# Learned estimates of DFT results for real and hypothetical materials (not calculations)

ML-r2SCAN, quasi-harmonic to first order run on Ga15AsSe22 (R-3c) finished: r2SCAN-calculated average linear thermal expansivity at T = 300 K = 11.9 ppm/°C
ML-r2SCAN, quasi-harmonic to first order run on Y2Bi (P4/nmm) finished: r2SCAN-calculated average linear thermal expansivity at T = 300 K = 12.1 ppm/°C
ML-r2SCAN run on TaRh6Sb (I4/mmm) finished: average linear thermal expansion coefficient at 300 K = 8.7 ppm/°C
ML-r2SCAN, quasi-harmonic to first order run on MnOsSi2 (R3m) finished: r2SCAN-calculated average linear thermal expansivity at T = 300 K = 8.3 ppm/°C
ML-r2SCAN, quasi-harmonic to first order run on Sm4SnGa6Al6 (Im-3m) finished: r2SCAN-calculated average linear thermal expansivity at T = 300 K = 15.8 ppm/°C
ML-r2SCAN run on La2Mn6Ge3 (P-62m) finished: average linear thermal expansion coefficient at 300 K = 14.1 ppm/°C
ML-r2SCAN, quasi-harmonic to first order run on Y6Rh5Au (Cmmm) finished: r2SCAN-calculated average linear thermal expansivity at T = 300 K = 11.1 ppm/°C
ML-r2SCAN run on ZrCu4Te3S (P1) finished: average linear thermal expansion coefficient at 300 K = 14.4 ppm/°C
ML-r2SCAN run on AgCu2SbS4 (I-42m) finished: average linear thermal expansion coefficient at 300 K = 10.7 ppm/°C
ML-r2SCAN run on LaSi3 (Cmcm) finished: average linear thermal expansion coefficient at 300 K = 13.9 ppm/°C
ML-r2SCAN run on Gd2Os (Fm-3m) finished: average linear thermal expansion coefficient at 300 K = 8.9 ppm/°C
ML-r2SCAN, quasi-harmonic to first order run on ordered Mg0.25Zn0.75Te (P-43m) finished: r2SCAN-calculated average linear thermal expansivity at T = 300 K = 8.0 ppm/°C